Compound, Method, Remark, Electron barrier height [eV]
amorphous Al0.5P0.5O1.45N0.36 on 4H-SiC, ML-r2SCAN with hybrid band edges, a learned potential made the glass; this method failed a lab check, 2.5